Estimated by a model fitted to DFT

Within ML-estimated r2SCAN+rVV10, Pmc21 InGaN2(010) [wurtzite (10-10)] on P63/mmc ScAl3C3(10-10) is found to have a work of interfacial separation of 1.87 J/m2.